# Output of a DFT surrogate for materials that may not exist (not first-principles results)

We ran ML-r²SCAN on amorphous Co71Al14P15 (remark: a learned potential made the glass) and found that its formation energy is -0.16 eV/atom. When a Sb antisite on the Sr site (Sb_Sr) in Mg2Sr2Sb3 [#12] is calculated with ML-r2SCAN+rVV10 with HSE06 band edges (remark: further charges may be stable), the transition level ε(+1/0) measured from the VBM is 0.33 eV.